These calculated values have been blurred a little, so none is exact

Compound, Space group, System, Functional, (-/2-) charge transition level above the VBM [eV]
ordered Hf0.5Zr0.5O2, #7, "W dopant on a Hf site next to a La dopant on a Hf site, an ordered alloy", approximate HSE06, 4.9